Estimates from a network trained on simulations for possibly hypothetical materials:

CuMnGeS₄ (P4/nmm, tetragonal), (100) surface | ML-r²SCAN | energy of hydrogen adsorption with the regularized-restored SCAN (r²SCAN) functional: -0.22 eV
Ca₂PtAg (Fm-3m, cubic), (100) surface | ML-RPBE | ΔE_OH* (RPBE): -1.54 eV
ThFe₃Al₂ (Cmmm, orthorhombic), (131) surface | ML-r²SCAN | energy of fluorine adsorption with the regularized-restored SCAN (r²SCAN) functional: -2.28 eV
Sc₂Fe₁₂P₇ (P-6, hexagonal), (20-21) surface | ML-RPBE | adsorption energy of atomic hydrogen at the GGA-RPBE level: -0.86 eV
SrZrSb (I4/mmm, tetragonal), (100) surface | ML-RPBE | ΔE_CO* (RPBE): -2.23 eV
KIr₂Bi₂ (I4/mmm, tetragonal), (001) surface | an ML model of the study of adsorption in HSE06 (starting from r2SCAN's structures) | hybrid-DFT (HSE06) adsorption energy for *H: 0.13 eV
Bi₄RuB₃ (I4/mcm, tetragonal), (001) surface | ML-r²SCAN | energy of hydrogen adsorption with the regularized-restored SCAN (r²SCAN) functional: 0.15 eV
Sc₃Co₂Ni₄ (P-1, triclinic), (001) surface | ML-RPBE | adsorption energy of atomic oxygen at the GGA-RPBE level: -1.80 eV
NiSn (P6₃/mmc, hexagonal), (10-10) surface | ML-r²SCAN | energy of hydrogen adsorption with the regularized-restored SCAN (r²SCAN) functional: -0.56 eV
Zr3CuZn3 (Imm2), (101) surface | an ML model of the study of adsorption in HSE06+D4 (starting from r2SCAN's structures) | energy of adsorption of H₂O from the D4-corrected HSE06 hybrid functional: -1.12 eV
MoIrP (Fm-3m), (100) surface | ML-RPBE | adsorption energy of atomic hydrogen at the GGA-RPBE level: -0.45 eV
Pb₂AsAt (R-3m, rhombohedral), (10-14) surface | ML-r²SCAN | energy of oxygen adsorption with the regularized-restored SCAN (r²SCAN) functional: 1.15 eV